Machine-learning estimates, not calculations

α-quartz SiO2, extra K atom between lattice sites directly beside a single Na interstitial by estimated HSE06 (remark: shallow levels aren't counted) -> transition level for +2/0 relative to the VBM 5.13 eV
monoclinic ZrO2 in P21/c, nearest-neighbor pair of a Zr_i interstitial and Sr substituting for Zr by ML-predicted HSE06 (remark: shallow levels aren't counted) -> transition level above valence band (0/-1) 4.61 eV
baddeleyite-type HfO2, first-neighbour pair formed by substitutional Sr on the Hf site and the Ni interstitial by ML-estimated HSE06 (remark: shallow levels aren't counted) -> (0/-1) level measured from the valence band maximum 2.76 eV
silicon, one Cd atom in place of a host Si atom next to the Cu interstitial by surrogate HSE06 (remark: shallow levels aren't counted) -> transition level above valence band (+1/0) 0.21 eV
4H-SiC, vacancy on the C site next to an extra, interstitial F atom by estimated HSE06 (remark: shallow levels aren't counted) -> transition level for +2/+1 relative to the VBM 0.5 eV
wurtzite AlN, substitutional C on the Al sublattice next to an extra, interstitial Li atom by surrogate HSE06 (remark: shallow levels aren't counted) -> location of ε(+2/0) above the valence band edge 3.24 eV
rock-salt MgO, extra Be atom between lattice sites immediately neighbouring one C atom in place of a host O atom by ML-estimated HSE06 (remark: shallow levels aren't counted) -> position of the +4/+2 level above the VBM 1.36 eV
HfZrO4 in Pc, complex of a Br atom occupying an O site and a H interstitial, an ordered alloy by surrogate HSE06 (remark: shallow levels aren't counted) -> 0/-2 level relative to the VBM 5.02 eV
α-Al2O3, F_O-Se_O complex by ML-HSE06 (remark: shallow levels aren't counted) -> transition level above valence band (+2/+1) 1.48 eV
α-GaN, As_N substitution next to an Y_Ga substitution by ML-HSE06 (remark: shallow levels aren't counted) -> +2/+1 thermodynamic level (from VBM) 0.12 eV
β-Ga2O3, interstitial N next to interstitial O by surrogate HSE06 (remark: shallow levels aren't counted) -> ε(+1/0) − E_V 2.48 eV